A fitted model's guesses for possibly hypothetical materials (not calculations).

Within ML-r2SCAN, the a-Al2O3/manganese interface (remark: a learned potential made the glass; this method failed a lab check) is found to have an effective work function of 4.2 eV.

SrYZr2N4 (R-3m) was studied in ML-r2SCAN, where its bulk resistivity at room temperature equals 29 μΩ-cm.

Within ML-r2SCAN, Zr6RuBi2 (P-62m) is found to have an E_f of -0.4 eV per atom.

a nickel ditelluride (0001) contact on aluminum antimonide (100) was studied in ML-r2SCAN+rVV10 with HSE06 band edges (remark: this method failed a lab check), where its ΦBn equals 1.1 eV.

Within ML-r2SCAN, the (010) surface of Na6NbVS6O2 (P1) is found to have a γ_surf of 0.3 J/m^2.

Within ML-r2SCAN, Al at infinite dilution in fcc Pd is found to have a ΔH_sol (elemental solute reference) of -2.7 eV.

Within ML-r2SCAN with hybrid band edges, the a-Zr0.8Hf0.2O1.45N0.36/4H-SiC insulator-semiconductor interface (remark: a learned potential made the glass; this method failed a lab check) is found to have an electron barrier height of -0.1 eV.

Within ML-r2SCAN, Sc16W16PN47 (P1) is found to have an ε∞ (r2SCAN) of 9.

Within ML-r2SCAN, the (100) surface of InAsS4 (I-4) is found to have a γ_surf of 0.3 J/m^2.

RuAl(110) on Ta2O5(111) (B-type pentoxide structure) was studied in ML-r2SCAN+rVV10 with HSE06 band edges, where its ΦBn equals 1.1 eV.

Within ML-r2SCAN+rVV10 with HSE06 band edges, the interface between chromium(110) and paratellurite-structured tellurium dioxide (100) is found to have a ΦBn of 1.8 eV.

Within ML-r2SCAN, the V3Pd/4H-SiC(000-1) interface is found to have a specific interfacial energy of 1.4 J/m^2.

glassy As19In7Se74 was studied in ML-r2SCAN+rVV10 (remark: a learned potential made the glass), where its E equals 16 GPa.

the a-Ge0.7Sr0.3O1.7/monolayer tungsten disulfide insulator-semiconductor interface was studied in ML-r2SCAN with hybrid band edges (remark: a learned potential made the glass; this method failed a lab check), where its electron barrier height equals 1.1 eV.

Within ML-r2SCAN, a dilute Sn solute in W (Im-3m) is found to have a ΔH_sol (elemental solute reference) of 1.8 eV.

In0.4375Al0.5625As/In0.3125Al0.6875P on Si0.5Ge0.5(001) was studied in ML-HSE06+SOC (remark: this method failed a lab check), where its ΔEc (In0.3125Al0.6875P relative to In0.4375Al0.5625As) equals -0.2 eV.

K2PbPuS4 (P2/m) was studied in ML-r2SCAN+rVV10, where its bulk modulus B0 equals 41 GPa.

SrAgSb (P63mc) was studied in ML-HSE06, where its high-frequency dielectric constant equals 12.

Fm-3m NaCl(100) on R-3m RbYS2(10-11) was studied in ML-r2SCAN+rVV10 (remark: this method failed a lab check), where its work of separation equals 0.2 J/m^2.

Within ML-r2SCAN+rVV10, a Co2FeAl(100)/titanium monoboride (001) stack (remark: this method failed a lab check) is found to have a work of separation of 5.7 J/m^2.

A vanadium-on-Hf antisite defect in cubic HfV2O7 (Pa-3) was studied in ML-r2SCAN with HSE06 band edges (remark: further charges may be stable), where its (+1/0) level relative to the valence band maximum equals 2.3 eV.

the Nb3Pt/O-terminated diamond(110) interface was studied in ML-r2SCAN with HSE06 band edges (remark: this method failed a lab check), where its ΦBn equals 3.3 eV.

Within ML-r2SCAN, the a-SiO2/largely disordered Lu3Nb interface (remark: a learned potential made the glass) is found to have an unrelaxed work of adhesion of 4.1 J/m^2.

the CuGa2/zinc sulfide (110) interface was studied in ML-r2SCAN, where its specific interfacial energy equals 0.7 J/m^2.

Li7Nb7WO24 (R3) was studied in ML-r2SCAN, where its ε∞ (r2SCAN) equals 4.9.

amorphous As38Ge19Si16Se17Te10 was studied in ML-r2SCAN+D3 (remark: a learned potential made the glass), where its formation energy per atom equals 0.0 eV per atom.

Within ML-r2SCAN, LiYSe2 (R-3m) is found to have an ε∞ (r2SCAN) of 6.0.

Within ML-r2SCAN, Ba in the Al matrix (T = 550 K) is found to have a Gibbs free energy of grain boundary segregation of -2.2 eV.

the monolayer tin selenide/titanium nitride (100) interface was studied in ML-r2SCAN+rVV10, where its rigid work of separation equals 0.8 J/m^2.

Within ML-r2SCAN, the a-ZrO2/Fe3V interface (remark: a learned potential made the glass; this method failed a lab check) is found to have an effective work function of 4.2 eV.

Within ML-r2SCAN with HSE06's shift, glassy ZrO0.348N1.101 (remark: a learned potential made the glass; this method failed a lab check) is found to have an estimated optical band gap Eg from the Tauc plot of 2.7 eV.

The (10-14) facet of Na3Sc3PuS8 (R-3m) was studied in ML-r2SCAN, where its ionization potential (IP) equals 5.5 eV.